{"formula": "PdAs₂S₄", "sg": "C2/m", "xc": "ML-r2SCAN+rVV10", "effective mass (holes) [mₑ]": 0.77}
{"formula": "Nb4VAgO13", "sg": "R3", "xc": "ML-DFT-r2SCAN", "effective mass (holes) [mₑ]": 8.0}